# Learned estimates of DFT results for real and hypothetical materials

| compound | method | remark | mass density [g/cm³] |
|---|---|---|---|
| amorphous Bi55Zr36Ti9 oxide | ML-r2SCAN+rVV10 | a learned potential made the glass | 7.17 |